Task: estimate the ML-r2SCAN+rVV10 result for Ge5H6N2O5 (space group P-1).
Answer: bulk modulus 21.3 GPa